Predictions of a model fitted to DFT.

Crystal  Symmetry  Theory  Electron effective mass mn* (density of states) [mₑ]
Ba2NbMgCl6  No. 225  ML-r2SCAN+U  3